compound  space group  functional  compression modulus [GPa]
Co2AuGe4  R-3m  ML-DFT-r2SCAN  135
Y3PdPt2GaBi2  Amm2  ML-DFT-r2SCAN  100
CaLu2TiTeF16  Pmm2  ML-DFT-r2SCAN  45
Dy2Zr2VIrRh4  P21/c  ML-DFT-r2SCAN  155
Cd3BeSe4  P21  ML-DFT-r2SCAN  56
Ca8Cu3Pd2Au3  Pmm2  ML-DFT-PBEsol  49
Nd3NS3  Ia-3  ML-r2SCAN+rVV10  73
Cs7As4S8  Cc  ML-r2SCAN+rVV10  14